Predictions of a model fitted to DFT for possibly hypothetical materials

| Compound | Space group | Case | Theory | Remark | Result |
|---|---|---|---|---|---|
| Cr1 Cu1 Pd6 | P4/mmm | - | ML-r2SCAN | - | incompressibility 173 GPa |
| B4 F1 H11 O2 S1 | Pmn2₁ | - | ML-r2SCAN+rVV10 | - | m_h* 6.4 m0 |
| Ag2 O4 W1 | Pnma | v_O×, O-rich regime | ML-r2SCAN | - | formation energy E_f 3.53 eV |
| Mn1 O5 Sb2 | Cmc2₁ | - | ML-PBE0 | - | estimated bandgap 3.66 eV |
| (201̄) Co1 Ga1 Th1 surface | C2/m | - | ML-r2SCAN | - | WF 3.29 eV |
| Mg2 Pd3 Y3 | P6₃/mcm | - | ML-r2SCAN | - | estimated bandgap 0.00 eV |
| CaRh3ZnSi | P-6m2 | (10-12) surface | ML-r2SCAN | - | surface formation energy 1.64 J m-2 |
| Be5 Sb2 Te4 | Pnma | - | ML-r2SCAN+rVV10 | - | m_h* 0.37 m0 |
| (010) Lu1 Rb1 Se3 Zn1 surface | Cmcm | - | ML-r2SCAN | - | ionization potential 3.07 eV |
| ordered CaHgAsBr₀.₅Cl₀.₅ | Pbam | - | ML-r2SCAN+rVV10 | - | m_h* 0.57 m0 |
| a-HfPOx (Hf:P = 76:24) | - | - | ML-r2SCAN with HSE06's shift | a learned potential made the glass; this method failed a lab check | estimated Tauc-plot optical bandgap 5.77 eV |
| Ti2TeS2 | P21/m | - | ML-r2SCAN | - | incompressibility 50.3 GPa |